Machine-learning estimates, not calculations

Formula & Method & Remark & Work of separation per unit area [J/m2] \\
\hline
cubic CoGa (111) on hexagonal In2Se3 (10-10) & estimated r2SCAN+rVV10 & this method failed a lab check: work of separation & 1.98 \\
cubic TaIr3 (100) on cubic HfW2 (111) & estimated r2SCAN+rVV10 & - & 6.55 \\
CuAu-I-type MnPt (110) on trigonal MgO2H2 (0001) & estimated r2SCAN+rVV10 & this method failed a lab check: work of separation & 0.45 \\
orthorhombic Ru5Si3 (010) on orthorhombic MoGe2 (001) & estimated r2SCAN+rVV10 & - & 3.91 \\